Properties predicted by machine learning for known or invented materials (not calculations).

crystal; space group; functional; remark; result
CoAlMoO6; P42nm; ML-r2SCAN+U; -; binding energy of the electron polaron 134 meV
Y3Pt3Ga; Cmcm; ML-DFT-r2SCAN; -; imaginary part of the interband dielectric function at 0.5 eV 80
CaMnOSe; Pnma; ML-r2SCAN shifted to the HSE06 gap; -; direct absorption onset at α = 10 μm⁻¹ 3.9 eV
Ag4Au8Cr; Pmm2; ML-DFT-r2SCAN; -; volume per atom 18 Å^3/atom
CaY7Ga3Pd9; P3m1; ML-DFT-r2SCAN; probably metallic, and in good metals electrons carry most of the heat; minimal lattice thermal conductivity (k_min) 0.58 W/(m K)
Sr2CdAsP; Cmc21; ML-r2SCAN+rVV10; -; valence-band density-of-states effective mass 0.6 m0
Sr3La2Au4Mn2; P4; ML-r2SCAN+rVV10; -; maximum ρλ over the transport axes 46 ×10⁻¹⁶ Ω m²
RaY2O4; Cmcm; ML-r2SCAN shifted to the HSE06 gap; -; ideal PCE at 0.5 μm absorber thickness (direct transitions only) 0 %
Na3LaSi2O7; Pnma; ML-DFT-HSE06; -; predicted minimum direct band gap 5.8 eV
HfTiCr4S8; I-4m2; ML-DFT-r2SCAN; -; unsigned degree of spin polarisation at EF 94 %
Tl4Fe7S3Br35; Cm; ML-r2SCAN+U+rVV10 shifted to the HSE06 gap; -; νd 7
C8H7Ti2O6P; Cc; ML-r2SCAN+rVV10 shifted to the HSE06 gap; -; static refractive index n(0) 1.9
Ba2ThHfO6; I4/m; ML-DFT-r2SCAN; -; effective hole mass along the crystallographic c axis 1.8 m0
CaCrRuP2; I-4m2; ML-DFT-r2SCAN; -; ρ0λ along the best axis 19 ×10⁻¹⁶ Ω m²
Hg(HF)2(PF6)2; P-1; ML-r2SCAN+rVV10 shifted to the HSE06 gap; -; νd 84
C6H28Bi4Al2O20Zn4; P-1; ML-DFT-HSE06; -; predicted minimum direct band gap 5.1 eV